Crystal & Method & Remark & Electron barrier [eV] \\
\hline
Pm-3m NiAl(111) on C2/m As2Te3(001) & ML-r²SCAN+rVV10 with HSE06 band edges & this method failed a lab check & 0.1 \\
Pm-3m SrHg(100) on P212121 BeO2H2(001) & ML-r²SCAN+rVV10 with HSE06 band edges & this method failed a lab check & 1.5 \\
film of TmAu (111) (Pm-3m) on BeO (10-10) (P63mc) & ML-r²SCAN+rVV10 with HSE06 band edges & this method failed a lab check; 4f levels left out & 4.2 \\
film of TaSe3 (001) (P21/m) on ZnV2O6 (10-1) (C2/m) & ML-r²SCAN+rVV10 with HSE06 band edges & this method failed a lab check & 0.8 \\
film of Al (100) (Fm-3m) on CaCrO4 (100) (I41/amd) & ML-r²SCAN+rVV10 with HSE06 band edges & this method failed a lab check & 0.2 \\
film of Th (110) (Fm-3m) on ScPtSb (100) (F-43m) & ML-r²SCAN+rVV10 with HSE06 band edges & this method failed a lab check & 0.8 \\
P6/mmm TiB2(10-12) on I-42m Cu2HgGeS4(110) & ML-r²SCAN+rVV10 with HSE06 band edges & this method failed a lab check & 0.4 \\
film of WC (10-10) (P-6m2) on Nb2O5 (100) (C2/c) & ML-r²SCAN+rVV10 with HSE06 band edges & this method failed a lab check & 0.9 \\
I41md NbAs(001) on Pmn21 AgCu2PS4(010) & ML-r²SCAN+rVV10 with HSE06 band edges & this method failed a lab check & 1.8 \\
film of TiW (100) (Fd-3m) [bcc (100)] on CdZnTe2 (100) (P-4m2) [zincblende (110)], coincidence cell 4 & ML-r²SCAN+rVV10 with HSE06 band edges & this method failed a lab check & 0.4 \\
film of Ga (111) (Cmce) on BeTe (111)B (F-43m), coincidence cell 3 & ML-r²SCAN+rVV10 with HSE06 band edges & this method failed a lab check & 1.6 \\
P6/mmm YSi2(10-10) on I4/mcm TlInSe2(110) & ML-r²SCAN+rVV10 with HSE06 band edges & this method failed a lab check & 0.4 \\
film of HfSi2 (010) (Cmcm) on B6O (0001) (R-3m), coincidence cell 3 & ML-r²SCAN+rVV10 with HSE06 band edges & this method failed a lab check & 0.2 \\
Pnma NiGe(101) on R3m MoS2(0001) & ML-r²SCAN+rVV10 with HSE06 band edges & this method failed a lab check & 0.6 \\
film of La (0001) (P63/mmc) on Mg2Si (111) (Fm-3m) & ML-r²SCAN+rVV10 with HSE06 band edges & this method failed a lab check & -0.1 \\
film of CoB (001) (Pnma) on AgGaSe2 (103) (I-42d) & ML-r²SCAN+rVV10 with HSE06 band edges & this method failed a lab check & 0.5 \\